Estimates, from a fitted model

ML-estimated shear modulus [GPa]
cubic La2Pb2S7 [#227] 28
KCuSi2 16
Ti3GeSi2 90
AuI3 6.9
Mn3N [Pnma] 90
Sr0.48Ba1.52CoO2Cu2S2 37
Sc3Ni0.64Ge0.36C2 90
monoclinic CrO2Cl2 [#14] 6.2